According to ML-r2SCAN+rVV10, Ni(IO3)2·2H2O (#61) has a me* of 1.23 m₀.

At the ML-DFT (r2SCAN) level, Ra5Sc6O14 (#36) shows a me* of 0.56 m₀.

According to ML-DFT (r2SCAN), Co3P2O6 (#55) has a me* of 10.2 m₀.

At the ML-r2SCAN+rVV10 level, C15H19NO4 (#2) shows a me* of 8.4 m₀.